Estimates, from a fitted model

Columns: ML-estimated polycrystalline shear modulus [GPa]; ML-estimated thermal conductivity [W/m·K]; ML-estimated Young's modulus [gigapascals]; ML-estimated Debye characteristic temperature [kelvin]; ML-estimated incompressibility [GPa]
Ca0.99Sr0.01CO3 34.2 1.98 84 497 70
Ba0.92Ni4Sb8.45Sn3.55 43.0 13.8 109 263 78
intermetallic Tb2PrTl 20.9 9.0 55 155 48.1
SrSm2In2O7 (strontium samarium indium oxide) 68 2.12 171 426 150
intermetallic Er0.85Tb0.15 26.7 8.6 66 183 42.7
LiTa14Al 69 13.6 185 253 189
Ce2W2O7 (cerium tungsten oxide) 72 3.59 185 392 165
Sc0.8Zr0.2C0.967 112 15.7 272 699 172
rhombohedral InCl3 (indium chloride) (space group No. 148) 8.1 1.74 20.7 169 13.3
intermetallic Ba3Y 6.8 4.03 16.5 120 12.2
YbPdF7 (ytterbium palladium fluoride) 18.5 2.09 46.8 248 31.1
Yb3Fe4Ge4 (ytterbium iron germanide) 45.2 3.25 119 270 103
TeCl6 (space group Im-3m) 4.49 1.21 11.4 136 7.4
Sr2OsO4 65 6.5 170 404 161
Al3Ge4 39.9 6.2 100 351 70
Nd4In2Se9 28.6 0.87 73 230 65
MnGaAg2 27.7 37.3 76 217 89
BrCl4Tl 4.85 0.57 12.7 115 9.7
cubic F0.008I0.792Co6.32W0.88 (space group No. 221) 65 11.8 175 336 152
intermetallic Sr2Cu2Au 18.6 35.7 49.6 190 42.5
Ba0.92Co4Sb0.64Sn11.36 (space group Im-3) 44.2 7.1 114 268 83
intermetallic ZrAu2 45.9 10.0 128 223 157
KNaO 19.9 2.67 51 369 40.5
CdCs2O15Se2W3 20.9 1.09 54 236 38.8